These calculated values have been blurred a little, so none is exact.

The short answer is that the approximate r2SCAN+rVV10 with HSE06 band edges electron barrier from the lower sheet into the upper for the GeS/ZrSe3 vdW heterojunction is about 1.3 eV.
Modelling GaSe on Sb2Te3 with approximate r2SCAN+rVV10 with HSE06 band edges, one finds that the electron barrier from the lower sheet into the upper is 1.1 eV.
Question: For the InSe/MoO3 vdW heterojunction (remark: unreliable, as it has next to no gap), what is the electron barrier from the lower sheet into the upper in approximate r2SCAN+rVV10 with HSE06 band edges? Answer: about 1.47 eV.
For a system consisting of the CH/BiOCl vdW heterojunction, the approximate r2SCAN+rVV10 with HSE06 band edges electron barrier from the lower sheet into the upper is 4.43 eV.
Property: electron barrier from the lower sheet into the upper; system: the HfSeS/MoxW1−xSe2 (x = 0.25) vdW heterojunction; approximate r2SCAN+rVV10 with HSE06 band edges value: about -0.8 eV.
Checked the approximate r2SCAN+rVV10 with HSE06 band edges electron barrier from the lower sheet into the upper for the HfNBr/GaS vdW heterojunction and got -0.22 eV.
At the approximate r2SCAN+rVV10 with HSE06 band edges level, the electron barrier from the lower sheet into the upper for the SnS/MoSSe vdW heterojunction is about 1.22 eV.
Estimated electron barrier from the lower sheet into the upper for the SrFI/GaS vdW heterojunction (approximate r2SCAN+rVV10 with HSE06 band edges): about 1.3 eV.
Approximate r2SCAN+rVV10 with HSE06 band edges predicts the electron barrier from the lower sheet into the upper for the WTeS/WSe2 vdW heterojunction to be -0.41 eV.
Density functional theory with approximate r2SCAN+rVV10 with HSE06 band edges puts the electron barrier from the lower sheet into the upper for BiOBr on Sb2Te2Se at -0.43 eV.
The approximate r2SCAN+rVV10 with HSE06 band edges functional places the electron barrier from the lower sheet into the upper for the PbI2/HfNCl vdW heterojunction at about -0.71 eV.
If you need the electron barrier from the lower sheet into the upper for the MoSTe/MoxW1−xSe2 (x = 0.25) vdW heterojunction, approximate r2SCAN+rVV10 with HSE06 band edges gives about -0.23 eV.
The entry for MoSTe on MoSeS records the approximate r2SCAN+rVV10 with HSE06 band edges electron barrier from the lower sheet into the upper as about 1.03 eV.
With the approximate r2SCAN+rVV10 with HSE06 band edges functional, the electron barrier from the lower sheet into the upper for HgI2 on ZrS3 works out to about 0.28 eV.
The approximate r2SCAN+rVV10 with HSE06 band edges value of the electron barrier from the lower sheet into the upper for WSe2 on antimonene is about -0.22 eV.
Method: approximate r2SCAN+rVV10 with HSE06 band edges; property: electron barrier from the lower sheet into the upper; structure: the MoS2/GaS vdW heterojunction; value: about -0.4 eV.
According to approximate r2SCAN+rVV10 with HSE06 band edges, the electron barrier from the lower sheet into the upper for the PtSTe/ZrSeS vdW heterojunction (remark: unreliable, as it has next to no gap) equals 0.63 eV.
